Rough figures, taken from calculations and perturbed at random.

Checked the approximate r2SCAN free energy of grain boundary segregation for Si dissolved in Al at 650 K and got 0.07 eV.
Approximate HSE06 | the Nb_{Ti}-F_{O} complex in rutile TiO2 (P42/mnm) (remark: sensitive to the host's soft mode) | (+1/+2) CTL below the CBM | about 0.05 eV
Result for the Li_{Be}-F_{O} complex in wurtzite BeO (P63mc), approximate r2SCAN level, (-2/0) CTL above the VBM: 7.97 eV.
The approximate HSE06 prediction for the (+5/+6) CTL below the CBM of the N_{O}-Hf_{La} complex in hexagonal La2O3 (remark: the host may rearrange around Hf_La–N_O(+6); Hf_La–N_O(+6) may not be converged; Hf_La–N_O(+5) may not be converged) is 4.82 eV.
Based on approximate r²SCAN+rVV10 with HSE06 band edges, the conduction band offset Ec(HfNI) − Ec(GaS) for HfNI/GaS bilayer is estimated at about -0.5 eV.
Using approximate HSE06, we find that the (-3/-2) CTL above the VBM for the Ti_{Hf}-La_{Hf} complex in ZrHfO4 (Pc, compositionally ordered alloy) is 5.51 eV.
We report the approximate HSE06 association energy for EF = Ev + Eg/2 (isolated defects minus complex) for the Y_{Ca}-Y_{Ca} complex in fluorite CaF2 as about -0.61 eV.
Applied to the Ca_{Ga}-Be_{Ga} complex in β-Ga2O3, approximate PBE0 gives the (-2/-1) CTL above the VBM as about 2.1 eV.
With exchange and correlation described by approximate r²SCAN with HSE06 band edges, the barrier height ΦBp for ErH2 in contact with InGaAs2(001) (remark: this method failed its lab check; 4f levels left out) is 0.7 eV.
